Estimated by a model fitted to DFT

NbAu2(11-20) grown on Cs2S3(110); ML-predicted r²SCAN+rVV10 (remark: this method failed a lab check: work of separation); work per unit area to separate the interface into two free surfaces 1.15 J/m2
I4/mmm SrGa4(112) on P4/nmm ThOS(001); ML-predicted r²SCAN+rVV10 (remark: this method failed a lab check: work of separation); work per unit area to separate the interface into two free surfaces 0.68 J/m2